Surrogate-model predictions

ML-HSE06 predicts that Al on Hf's site next to interstitial Cu in monoclinic HfO2 has an energy lowering upon pairing, Al_Hf(0) + Cu_i(+2) → Al_Hf–Cu_i(+2) of 1.5 eV.
ML-estimated r2SCAN gives mobile interstitial Mn with charge -1 in SiC (4H) a migration barrier of 2.2 eV.
surrogate HSE06 predicts that a complex of substitutional S on the Si sublattice and a Ni_i interstitial in silicon has a charge-conserving binding energy for S_Si(+1) + Ni_i(0) → S_Si–Ni_i(+1) of 0.2 eV.
surrogate HSE06 gives niobium on the aluminum site beside chlorine at an oxygen site in α-Al2O3 a binding energy for all-neutral constituents of 2.15 eV.